Output of a DFT surrogate:

[ML-r2SCAN shifted to the HSE06 gap] Ba3Sc2O5S [P4/mmm]: photovoltaic efficiency limit of a 0.5 μm film from direct optical transitions = 0 %
[ML-r2SCAN+rVV10 and HSE06] CuFe(CN)4 [Cmcm]: ionic dielectric constant ε_ion = 1.1
[ML-r2SCAN+U] BaBiFeTiO6 [P21]: site magnetic moment (max.) = 4 Bohr magnetons
[ML-r2SCAN meta-GGA] Mg14ZrZn [P-6m2]: dielectric loss factor ε″ at 633 nm wavelength = 19